Machine-learning estimates, not calculations

crystal	functional	remark	work of separation [J/m²]
Fd-3m Ti2C(100) on F-43m InP(110)	ML-predicted r2SCAN+rVV10	this method failed a lab check: work of separation	2.3
interface between Sn(100) and YTaO<sub>4</sub>(−111)	ML-predicted r2SCAN+rVV10	this method failed a lab check: a work of adhesion's change between two substrates	0.4
Sc(0001) on O-ended PtCoO2(01−11) (delafossite structure)	ML-predicted r2SCAN+rVV10	this method has passed no lab check, and failed one on pairs that react	5.15
ZrC(100)/CaTi<sub>2</sub>O<sub>4</sub>(021) interface	ML-predicted r2SCAN+rVV10	-	2.52